# Surrogate-model predictions for materials that may not exist

HgNb₂GeS₄ (space group I4̄2m, no. 121) | ML-r2SCAN meta-GGA | modulus of elasticity in shear 29.9 GPa